1. F-43m BP(100) on Pnnm OsAs2(101): ML-r²SCAN+rVV10 minimum atom–atom distance between film and substrate 2.08 Å
2. ZrNi3(10-10) [P63/mmc] grown on HfSe3(001) [P21/m]: ML-r²SCAN+rVV10 minimum atom–atom distance between film and substrate 2.31 Å
3. F-43m ZnS(110) on P42/m PdS(101): ML-r²SCAN+rVV10 minimum atom–atom distance between film and substrate 2.30 Å
4. R-3c LaAlO3(10-14) on P-3m1 ZrS2(0001): ML-r²SCAN+rVV10 minimum atom–atom distance between film and substrate 2.72 Å